Predictions of a model fitted to DFT for possibly hypothetical materials (not simulated directly):

| compound | symmetry | method | remark | result |
|---|---|---|---|---|
| amorphous Si₁₆.₃Al₁₂.₉Hf₈.₇O₄₇.₈N₁₄.₃ | - | ML-r²SCAN | a learned potential made the glass | static dielectric constant 9.5 |
| orthorhombic Bi6 Cu2 Pt8 Sn1 Zn11 | No. 25 | ML-r²SCAN | - | G 34.0 GPa |